ML estimates (not first-principles results)

Compound  Space group  System  Functional  Result
1L-α-In2Se3 (octahedral In down) in contact with NbN(100)  -  -  ML-r2SCAN+rVV10  unrelaxed work of separation 1.88 J/m²
Li3La2V4O12  P42/mmc  Li and V on each other's sites, charge: 0  ML-r2SCAN meta-GGA  energy to exchange two nearby atoms 1.23 eV